Neural-network predictions for known or invented materials (not simulated directly).

With ML-r2SCAN+rVV10 with HSE06 band edges, we obtain for an osmium(0001) contact to single-layer MoSi2N4 (remark: this method failed a lab check) a ΦBn of 0.99 eV.

Calculations on monolayer SnSe2 on Ti3C2Cl2 with ML-r2SCAN+rVV10 with HSE06 band edges (remark: this method failed a lab check) yield a ΦBn of 0.19 eV.

Calculations on monolayer MoS2 on Cu(100) with ML-r2SCAN+rVV10 with HSE06 band edges (remark: this method failed a lab check) yield a ΦBn of 0.57 eV.

Calculations on monolayer GaS on Pt(110) with ML-r2SCAN+rVV10 with HSE06 band edges (remark: this method failed a lab check) yield a ΦBn of 1.03 eV.

Calculations on monolayer WS2 on In(101) with ML-r2SCAN+rVV10 with HSE06 band edges (remark: this method failed a lab check) yield a ΦBn of 0.35 eV.

With ML-r2SCAN+rVV10 with HSE06 band edges, we obtain for a rhodium(111) contact to single-layer MoSSe (S side down) (remark: this method failed a lab check) a ΦBn of 0.74 eV.

Calculations on a purple plague (111) contact to single-layer bismuth oxychloride with ML-r2SCAN+rVV10 with HSE06 band edges (remark: this method failed a lab check) yield a ΦBn of -0.37 eV.

Calculations on monolayer Bi2Se3 on Cu(110) with ML-r2SCAN+rVV10 with HSE06 band edges (remark: this method failed a lab check) yield a ΦBn of -0.81 eV.

Calculations on a zirconium carbide (100) contact to single-layer WSi2N4 with ML-r2SCAN+rVV10 with HSE06 band edges (remark: this method failed a lab check) yield a ΦBn of 0.73 eV.

Calculations on a vanadium disulfide contact to single-layer germanium monosulfide with ML-r2SCAN+rVV10 with HSE06 band edges (remark: this method failed a lab check) yield a ΦBn of 2.09 eV.

With ML-r2SCAN+rVV10 with HSE06 band edges, we obtain for a platinum(110) contact to single-layer lead iodide (remark: this method failed a lab check) a ΦBn of 0.70 eV.

With ML-r2SCAN+rVV10 with HSE06 band edges, we obtain for monolayer GaS on CoSi2(111) (remark: this method failed a lab check) a ΦBn of 1.58 eV.

Calculations on an indium(101) contact to single-layer platinum diselenide with ML-r2SCAN+rVV10 with HSE06 band edges (remark: this method failed a lab check) yield a ΦBn of 0.62 eV.

Calculations on a tantalum carbide (100) contact to single-layer bismuth selenide with ML-r2SCAN+rVV10 with HSE06 band edges (remark: this method failed a lab check) yield a ΦBn of -0.89 eV.

Calculations on a copper(111) contact to single-layer tin disulfide with ML-r2SCAN+rVV10 with HSE06 band edges (remark: this method failed a lab check) yield a ΦBn of 0.25 eV.

Calculations on a tin(100) contact to single-layer tin diselenide with ML-r2SCAN+rVV10 with HSE06 band edges (remark: this method failed a lab check) yield a ΦBn of 0.06 eV.

Calculations on monolayer PdS2 on AuIn2(111) with ML-r2SCAN+rVV10 with HSE06 band edges (remark: this method failed a lab check) yield a ΦBn of 0.48 eV.

With ML-r2SCAN+rVV10 with HSE06 band edges, we obtain for a copper(111) contact to single-layer indium monoselenide (remark: this method failed a lab check) a ΦBn of 0.23 eV.

With ML-r2SCAN+rVV10 with HSE06 band edges, we obtain for a cadmium(10-10) contact to single-layer zirconium nitride chloride (remark: this method failed a lab check) a ΦBn of 0.16 eV.

Calculations on monolayer GeS on Fe(110) with ML-r2SCAN+rVV10 with HSE06 band edges (remark: this method failed a lab check) yield a ΦBn of 1.09 eV.

Calculations on monolayer WSSe (S side down) on VN(100) with ML-r2SCAN+rVV10 with HSE06 band edges (remark: this method failed a lab check) yield a ΦBn of 0.24 eV.

Calculations on monolayer MoS2 on NbSe2 with ML-r2SCAN+rVV10 with HSE06 band edges (remark: this method failed a lab check) yield a ΦBn of 1.42 eV.

Calculations on a ruthenium(10-11) contact to single-layer platinum disulfide with ML-r2SCAN+rVV10 with HSE06 band edges (remark: this method failed a lab check) yield a ΦBn of 1.42 eV.

Calculations on monolayer BiOBr on Au(110) with ML-r2SCAN+rVV10 with HSE06 band edges (remark: this method failed a lab check) yield a ΦBn of -0.28 eV.

With ML-r2SCAN+rVV10 with HSE06 band edges, we obtain for an aluminum(110) contact to single-layer platinum diselenide (remark: this method failed a lab check) a ΦBn of 0.86 eV.

Calculations on monolayer Sb2Te3 on Ni(100) with ML-r2SCAN+rVV10 with HSE06 band edges (remark: this method failed a lab check) yield a ΦBn of -0.18 eV.

Calculations on a molybdenum disilicide (110) contact to single-layer molybdenum ditelluride with ML-r2SCAN+rVV10 with HSE06 band edges (remark: this method failed a lab check) yield a ΦBn of 0.51 eV.

With ML-r2SCAN+rVV10 with HSE06 band edges, we obtain for a cobalt disilicide (111) contact to single-layer molybdenum ditelluride (remark: this method failed a lab check) a ΦBn of 1.08 eV.

Calculations on a ruthenium dioxide (110) contact to single-layer bismuth oxychloride with ML-r2SCAN+rVV10 with HSE06 band edges (remark: this method failed a lab check) yield a ΦBn of 0.52 eV.

With ML-r2SCAN+rVV10 with HSE06 band edges, we obtain for a tungsten disilicide (110) contact to single-layer tin selenide (remark: this method failed a lab check) a ΦBn of 0.58 eV.

Calculations on a molybdenum(110) contact to single-layer bismuth selenide with ML-r2SCAN+rVV10 with HSE06 band edges (remark: this method failed a lab check) yield a ΦBn of -0.48 eV.